bilayer V2CuSe4 / ML-r2SCAN+rVV10 (remark: this method failed a lab check) / ideal work of separation 0.405 J m-2